Formula & Space group & Method & Remark & Result \\
\hline
Mn$_{3}$Pb$_{2}$O$_{8}$ & Pnna & ML-r2SCAN meta-GGA & - & electronic permittivity 6.61 \\
crystalline Zr$_{3}$WC$_{4}$ in contact with a-HfO$_{2}$, interfacial oxygen 7 nm⁻² & - & ML-r2SCAN meta-GGA & a learned potential made the glass; this method failed a lab check & effective work function 3.87 eV \\